Estimated by a model fitted to DFT

Task: estimate the ML-estimated HSE06 result for Sn at a site normally held by Ga adjacent to the Ni_i defect in wurtzite GaN.
Answer: binding energy associated with Sn_Ga(+1) + Ni_i(+2) → Sn_Ga–Ni_i(+3) -1.28 eV

Task: estimate the ML-HSE06 result for the nearest-neighbour pair of the Ti-on-Si substitution and a single Ca atom replacing Si in beta-Si3N4.
Answer: pair binding energy (Ca_Si(-2) + Ti_Si(0) → Ca_Si–Ti_Si(-2)) 0.29 eV

Q: What does estimated HSE06 give for Bi on Ge's site next to interstitial Li in germanium?
A: The complex binding energy, Bi_Ge(+1) + Li_i(+1) + 2 e⁻ → Bi_Ge–Li_i(0) is 0.06 eV.

Task: estimate the surrogate HSE06 result for the nearest-neighbour pair of the Y-on-Hf substitution and P on the Hf sublattice in monoclinic HfO2.
Answer: binding energy (Fermi level at the host's own trapped hole's level) 0.7 eV

Task: estimate the surrogate HSE06 result for an extra F atom between lattice sites and an interstitial F atom side by side in 3C-SiC.
Answer: complex binding energy, F_i(-1) + F_i(-1) → F_i–F_i(-2) -0.26 eV

Task: estimate the ML-estimated HSE06 result for one C atom in place of a host Ga atom immediately neighbouring Zn substituting for Ga in zinc-blende GaAs.
Answer: stabilization energy of the pair in C_Ga(+1) + Zn_Ga(-1) → C_Ga–Zn_Ga(0) 0.41 eV

Q: What does ML-HSE06 give for Al on Zr's site next to As on O's site in HfZrO4 (space group Pc) (an ordered alloy)?
A: The complex binding energy for total charge -2 is 0.48 eV.

Task: estimate the ML-predicted HSE06 result for Mg on Sn's site next to S on O's site in rutile SnO2.
Answer: fixed-charge binding energy for Mg_Sn(-2) + S_O(0) → Mg_Sn–S_O(-2) 0.45 eV

Task: estimate the ML-predicted HSE06 hybrid DFT result for C on Si's site next to interstitial vanadium (V, which isn't a vacancy) in diamond cubic Si (space group Fd-3m).
Answer: binding energy (energy cost of separating the pair) for neutral defects 0.26 eV

Task: estimate the surrogate HSE06 result for a single Si vacancy and the Fe_i defect on neighbouring sites in α-quartz SiO2.
Answer: energy released by the reaction v_Si(-2) + Fe_i(+1) → v_Si–Fe_i(-1) 5.77 eV

Task: estimate the estimated HSE06 result for the Hf_B-Co_i pair in hexagonal BN.
Answer: binding energy for all-neutral constituents 2.48 eV

Q: What does ML-predicted HSE06 give for the Mo_Ga-Y_Ga complex in beta-Ga2O3?
A: The binding energy in the neutral charge state is 0.07 eV.